A fitted model's guesses

We ran ML-DFT (r2SCAN) on Nb4FrBr11 (Pmma, no. 51) and found that its r2SCAN gap without SOC is 0.53 eV.
We ran ML-DFT (r2SCAN) on SnTe2Se6 (C2/m, no. 12) and found that its r2SCAN gap without SOC is 0.38 eV.